formula; space group; theory; estimated energy band gap [eV]
Ba3Mn2ScO9; P6_3/mmc; ML-r2SCAN+U; 0.00
Al12Zn3Ga4B; P63/mmc; ML-DFT-r2SCAN; 0.00
PdTeO3; P2_1/m; ML-vdW-DF3-opt2; 0.72
KSc3TlCl11; P31c; ML-r2SCAN+U; 3.94
Y4GePSe2; P2/m; ML-DFT-r2SCAN; 0.00
Ba2Cu5Al4; Fmmm; ML-DFT-r2SCAN; 0.00
SrCa2MgAu4; R-3m; ML-DFT-r2SCAN; 0.00
Rb2Ag2ThS4; P21; ML-DFT-r2SCAN; 2.06
Mn2CuGa; Fddd; ML-DFT-r2SCAN; 0.00
Sr4IrPd; C2/c; ML-DFT-r2SCAN; 0.00
Sc2Ni3In; P-3m1; ML-DFT-r2SCAN; 0.00
Rb2TlGa3F12; P-3; ML-DFT-r2SCAN; 5.44